{"formula": "Pd4YCa3", "sg": "Im-3m", "case": "neutral missing Y atom (V_Y), in the yttrium-rich limit", "xc": "ML-r²SCAN", "formation enthalpy [eV]": 2.7}
{"formula": "Co3O", "sg": "P6322", "xc": "ML-r²SCAN", "remark": "without LO-TO splitting", "highest optical phonon frequency at Γ [cm-1]": 519}
{"formula": "MgCuB", "sg": "P21/m", "case": "(010) surface", "xc": "ML-RPBE", "energy of adsorption of CO (GGA-RPBE) [eV]": -0.8}
{"formula": "IrRu2O6", "sg": "P321", "xc": "ML-r²SCAN", "estimated bandgap energy [eV]": 0.0}
{"formula": "In0.5Al0.5As0.9375P0.0625/Cd0.5625Zn0.4375Se heterojunction (substrate: InP(110))", "xc": "ML-HSE06 + spin-orbit coupling", "remark": "this method failed a lab check", "barrier height for electrons going from the first layer to the second layer [eV]": -0.4}
{"formula": "Sn3V6C4", "sg": "P-6m2", "case": "(0001)-oriented surface", "xc": "ML-r²SCAN", "work function Φ [eV]": 5.0}
{"formula": "SrAgCuSe2", "sg": "C2/m", "case": "Sr vacancy, in the growth that favours it most", "xc": "ML-r2SCAN with HSE06 band edges", "remark": "further charges may be stable", "defect formation energy at mid-gap [eV]": 0.3}
{"formula": "SnCaF6", "sg": "R-3", "xc": "ML-r2SCAN+U", "direction-averaged coefficient of linear thermal expansion (CLTE) at 300 K [×10⁻⁶ K⁻¹]": 25}
{"formula": "MgAg (100) (Pm-3m)/Po (110) (Pm-3m) stack", "xc": "ML-r2SCAN+rVV10", "remark": "this method failed a lab check", "work of separation W_sep [J m-2]": 1.5}
{"formula": "AlHg2MnS4", "sg": "I-4", "case": "substitutional N on the S site (N_S)", "xc": "ML-r2SCAN+rVV10 with HSE06 band edges", "remark": "further charges may be stable", "(0/1-) charge transition level above the VBM [eV]": 0.3}
{"formula": "PdMg2Zr", "sg": "Cmcm", "xc": "ML-r²SCAN", "direction-averaged coefficient of linear thermal expansion (CLTE) at 300 K [×10⁻⁶ K⁻¹]": 13}
{"formula": "Si/Si0.8125Ge0.0625Sn0.125 heterojunction (substrate: GaAs(110))", "xc": "ML-HSE06 + spin-orbit coupling", "remark": "this method failed a lab check", "barrier height for electrons going from the first layer to the second layer [eV]": 0.2}
{"formula": "Bi4SiTe3", "sg": "R-3m", "xc": "ML-r²SCAN", "bulk resistivity at room temperature [μΩ cm]": 77}
{"formula": "TaNiPrSrO6", "sg": "P-1", "xc": "ML-r2SCAN+U, with HSE06's ε∞", "static dielectric constant": 20}
{"formula": "amorphous Si73Al16Sr11 oxynitride with 19% N", "xc": "ML-r²SCAN", "remark": "a learned potential made the glass", "static relative permittivity εr": 6.4}
{"formula": "Br in Au at 850 K", "xc": "ML-r²SCAN", "free energy change per solute atom on segregation from the bulk to grain boundaries [eV]": -0.5}